# Machine-learning estimates for materials that may not exist (not simulated directly)

Compound, Functional, Remark, Electron Schottky barrier [eV]
monolayer WS2 on NbC(100), ML-r2SCAN+rVV10 with HSE06 band edges, this method failed a lab check, 0.23
P6/mmm MgB2(10-11) on Pnma YF3(010), ML-r2SCAN+rVV10 with HSE06 band edges, this method failed a lab check, 2.84